Surrogate-model predictions

{"formula": "cubic Sc3InN(110) on tetragonal silver indium selenide (101)", "xc": "surrogate r2SCAN+rVV10", "remark": "this method failed a lab check: work of separation", "interfacial work of separation [J m-2]": 2.21}
{"formula": "cubic lithium antimonide (100) on titanium dioxide (100) [P4_2/mnm]", "xc": "surrogate r2SCAN+rVV10", "interfacial work of separation [J m-2]": 1.3}
{"formula": "P42/mnm IrO2(101) on Pm-3m HoTl(111)", "xc": "surrogate r2SCAN+rVV10", "interfacial work of separation [J m-2]": 4.47}
{"formula": "hexagonal BaAg5(10-10) on tetragonal bismuth oxyfluoride (001)", "xc": "surrogate r2SCAN+rVV10", "remark": "this method failed a lab check: work of separation", "interfacial work of separation [J m-2]": 0.75}
{"formula": "trigonal CaMg2Bi2(0001) on trigonal CaZn2As2(0001)", "xc": "surrogate r2SCAN+rVV10", "interfacial work of separation [J m-2]": 0.92}
{"formula": "trigonal titanium diselenide (0001) on trigonal SrMg2N2(0001)", "xc": "surrogate r2SCAN+rVV10", "remark": "this method failed a lab check: work of separation", "interfacial work of separation [J m-2]": 0.89}
{"formula": "monoclinic strontium metaniobate (011) on tetragonal lead titanate (100)", "xc": "surrogate r2SCAN+rVV10", "interfacial work of separation [J m-2]": 1.27}
{"formula": "rhombohedral Ti8C5(0001) on α-Ti3AlC2(0001)", "xc": "surrogate r2SCAN+rVV10", "interfacial work of separation [J m-2]": 5.41}